# Properties predicted by machine learning for possibly hypothetical materials

[ML-HSE06 hybrid DFT] CaBi2O4 in C2/m: high-frequency dielectric constant = 4.59
[ML-r²SCANh] Au2ZnSiS4 in R3: high-frequency dielectric constant = 5.68